ML-HSE06+SOC gives Cd0.25Zn0.75O/AlN on ZnO(0001) (remark: this method failed a lab check) a hole barrier from the first layer into the second of 0.58 eV. ML-HSE06+SOC predicts that the In₀.₂₅Ga₀.₇₅As₀.₅Sb₀.₅/Ga₀.₂₅In₀.₇₅As interface on a (001) GaAs substrate (remark: this method failed a lab check) has a hole barrier from the first layer into the second of 0.48 eV. ML-HSE06+SOC gives the Ge₀.₁₅₆₂₅Si₀.₈₄₃₇₅/Sn₀.₆₅₆₂₅Si₀.₃₄₃₇₅ interface on a (001) Si₀.₅Ge₀.₅ substrate (remark: this method failed a lab check) a hole barrier from the first layer into the second of -0.89 eV. ML-HSE06+SOC predicts that the In₀.₈₁₂₅Al₀.₁₈₇₅As₀.₈₁₂₅P₀.₁₈₇₅/In₀.₁₂₅Ga₀.₈₇₅As₀.₂₅P₀.₇₅ interface on a (001) InP substrate (remark: this method failed a lab check) has a hole barrier from the first layer into the second of -0.08 eV. ML-HSE06+SOC gives the In₀.₃₇₅Ga₀.₆₂₅As₀.₃₁₂₅P₀.₆₈₇₅/GaAs interface on a (001) GaAs substrate (remark: this method failed a lab check) a hole barrier from the first layer into the second of -0.26 eV. ML-HSE06+SOC predicts that the AlSb₀.₈₇₅As₀.₁₂₅/Al₀.₇₅Ga₀.₂₅N₀.₂₅Sb₀.₇₅ interface on a (001) InP substrate (remark: this method failed a lab check) has a hole barrier from the first layer into the second of -0.03 eV. ML-HSE06+SOC predicts that the Ga₀.₈₇₅In₀.₁₂₅Sb/AlSb₀.₇₅As₀.₂₅ interface on a (001) GaSb substrate (remark: this method failed a lab check) has a hole barrier from the first layer into the second of 0.58 eV. ML-HSE06+SOC predicts that the Ga₀.₁₂₅In₀.₈₇₅As/InP interface on a (001) GaAs substrate (remark: this method failed a lab check) has a hole barrier from the first layer into the second of 0.60 eV. ML-HSE06+SOC predicts that the GaSb/In₀.₁₂₅Al₀.₈₇₅As₀.₅₆₂₅Sb₀.₄₃₇₅ interface on a (001) InAs substrate (remark: this method failed a lab check) has a hole barrier from the first layer into the second of 0.61 eV. ML-HSE06+SOC gives In0.75Ga0.25As0.75Sb0.25/InSb on InAs(110) (remark: this method failed a lab check) a hole barrier from the first layer into the second of -0.75 eV. ML-HSE06+SOC predicts that the In₀.₆₈₇₅Ga₀.₃₁₂₅As₀.₇₅Sb₀.₂₅/In₀.₄₃₇₅Al₀.₅₆₂₅As₀.₂₅Sb₀.₇₅ interface on a (001) GaSb substrate (remark: this method failed a lab check) has a hole barrier from the first layer into the second of -0.07 eV. ML-HSE06+SOC predicts that Al0.5Ga0.5P/In0.3125Al0.6875As on Al0.4375Ga0.5625As(001) (remark: this method failed a lab check) has a hole barrier from the first layer into the second of -0.34 eV. ML-HSE06+SOC gives Al0.0625Ga0.9375N/Mg0.3125Zn0.6875O on AlN(10−10) (remark: this method failed a lab check) a hole barrier from the first layer into the second of 0.19 eV. ML-HSE06+SOC predicts that the Cd₀.₅₆₂₅Zn₀.₄₃₇₅Se/Cd₀.₃₇₅Mg₀.₆₂₅S₀.₁₂₅Se₀.₆₈₇₅Te₀.₁₈₇₅ interface on a (001) InAs substrate (remark: this method failed a lab check) has a hole barrier from the first layer into the second of 0.22 eV. ML-HSE06+SOC gives the Ga₀.₁₈₇₅Al₀.₈₁₂₅N/Al₀.₈₁₂₅In₀.₁₈₇₅N interface on a (10−10) GaN substrate (remark: this method failed a lab check) a hole barrier from the first layer into the second of -0.16 eV. ML-HSE06+SOC predicts that InAs0.875Sb0.125/AlAs0.3125Sb0.6875 on AlAs0.375Sb0.625(001) (remark: this method failed a lab check) has a hole barrier from the first layer into the second of 0.16 eV. ML-HSE06+SOC gives the Hg₀.₀₆₂₅Zn₀.₁₂₅Cd₀.₈₁₂₅S₀.₅Se₀.₁₈₇₅Te₀.₃₁₂₅/Ga₀.₉₃₇₅In₀.₀₆₂₅Sb interface on a (001) InP substrate (remark: this method failed a lab check) a hole barrier from the first layer into the second of -1.29 eV. ML-HSE06+SOC predicts that the Al₀.₈₇₅In₀.₁₂₅P/In₀.₁₈₇₅Al₀.₈₁₂₅As₀.₃₁₂₅P₀.₆₈₇₅ interface on a (001) GaAs substrate (remark: this method failed a lab check) has a hole barrier from the first layer into the second of -0.14 eV. ML-HSE06+SOC predicts that the InSb₀.₁₈₇₅As₀.₈₁₂₅/Ge₀.₉₆₈₇₅Si₀.₀₃₁₂₅ interface on a (001) GaAs substrate (remark: this method failed a lab check) has a hole barrier from the first layer into the second of 0.09 eV. ML-HSE06+SOC predicts that the Mg₀.₂₅Zn₀.₇₅Se/In₀.₂₅Al₀.₃₁₂₅Ga₀.₄₃₇₅As₀.₇₅P₀.₂₅ interface on a (001) GaAs substrate (remark: this method failed a lab check) has a hole barrier from the first layer into the second of -0.92 eV. ML-HSE06+SOC gives the In₀.₄₃₇₅Ga₀.₅₆₂₅As₀.₆₂₅P₀.₃₇₅/Ga₀.₅₆₂₅Al₀.₄₃₇₅As interface on a (001) InP substrate (remark: this method failed a lab check) a hole barrier from the first layer into the second of 0.01 eV. ML-HSE06+SOC predicts that the GaSb/Al₀.₄₃₇₅In₀.₅₆₂₅As interface on a (001) AlAs₀.₉₃₇₅Sb₀.₀₆₂₅ substrate (remark: this method failed a lab check) has a hole barrier from the first layer into the second of 1.19 eV. ML-HSE06+SOC predicts that the Sn₀.₀₆₂₅Ge₀.₉₃₇₅/Ge₀.₆₂₅Si₀.₃₇₅ interface on a (001) Si₀.₈₁₂₅Ge₀.₁₈₇₅ substrate (remark: this method failed a lab check) has a hole barrier from the first layer into the second of 0.54 eV. ML-HSE06+SOC gives the AlAs/Zn₀.₅₆₂₅Cd₀.₄₃₇₅Se₀.₇₅Te₀.₂₅ interface on a (110) GaAs substrate (remark: this method failed a lab check) a hole barrier from the first layer into the second of -0.14 eV.